Estimated by a model fitted to DFT

1. monoclinic HfO2, As on Hf's site next to C on Hf's site: ML-predicted HSE06 (remark: shallow levels aren't counted) thermodynamic +3/+2 level above the valence band 0.33 eV
2. monoclinic ZrO2, one Mg atom in place of a host Zr atom directly beside In substituting for Zr: ML-HSE06 (remark: shallow levels aren't counted) location of ε(+2/+1) above the valence band edge 0.27 eV
3. beta-Si3N4 (P63/m), Fe_Si-Mg_Si complex: estimated HSE06 (remark: shallow levels aren't counted) -2/-3 level relative to the VBM 2.76 eV